Surrogate-model predictions for real and hypothetical materials (not simulated directly)

We ran ML-r2SCAN+rVV10 on La4N2Te3 [P-1, no. 2] and found that its κL (avg., isotopically pure, 300 K, r2SCAN-BTE) is 1.74 W/mK. We ran ML-HSE06 + SOC on In0.5Al0.5As0.375P0.625/In0.75Ga0.25As on AlP0.0625Sb0.9375(001) (remark: this method failed a lab check) and found that its Ev(In0.5Al0.5As0.375P0.625) - Ev(In0.75Ga0.25As) is -0.29 eV. We ran ML-DFT-r2SCAN on La4Si12Ge [Im-3m, no. 229] and found that its estimated energy gap is 0.00 eV. We ran ML-DFT-HSE06 on Tm4SiTeS2 [P2/m, no. 10] (remark: 4f levels left out) and found that its estimated energy gap is 0.00 eV. We ran ML-r2SCAN+rVV10 on glassy 57.1SiO2·20.7Y2O3·14.3Al2O3·7.9B2O3 (remark: a learned potential made the glass) and found that its energy of formation ΔEf is -3.24 eV atom⁻¹. When amorphous In54Sb37Ga9 oxide is calculated with ML-r2SCAN+rVV10 (remark: a learned potential made the glass), the energy of formation ΔEf is -1.74 eV atom⁻¹. We ran ML-DFT-r2SCAN on largely disordered SrZr in contact with amorphous hafnium silicate (remark: a learned potential made the glass; this method failed a lab check) and found that its effective metal work function is 3.60 eV. When Na2MgPt3 [P6_3/mmc, no. 194] is calculated with ML-DFT-r2SCAN, the bare plasma frequency ωpl is 4.37 eV. We ran ML-DFT-r2SCAN on the (110) surface of Li2AuIn [F-43m] and found that its vacuum work function is 3.93 eV. We ran ML-r2SCAN+U on LiTlMnBr6 [P312] and found that its hole effective mass is 1.58 m₀. We ran ML-DFT-r2SCAN on the (201) Ac4Al2O9 surface [Cmmm, no. 65] and found that its surface energy is 1.08 J m⁻². We ran an ML model of the study of a defect (r2SCAN, against HSE06's band edges) on N on As's site in Ga3AsP2 [P63mc] (remark: further charges may be stable) and found that its defect formation enthalpy at mid-gap EF under the growth conditions most favourable to the defect is 1.41 eV. When LuAsO3 [Pnma, no. 62] is calculated with ML-r2SCANh, the low-frequency dielectric constant is 13.9. We ran an ML model of a learned potential on amorphous Se61Sc31La8 oxide and found that its density ρ is 3.89 g/cm³. When a F-43m indium antimonide (110)/Cc copper germanium selenide (010) stack is calculated with ML-r2SCAN+rVV10 with HSE06 band edges, the Ev(InSb) - Ev(Cu2GeSe3) is 0.21 eV. When BaIn3Ni2F15 [P4/mmm, no. 123] is calculated with ML-r2SCAN+U, with HSE06's ε∞, the low-frequency dielectric constant is 7.4.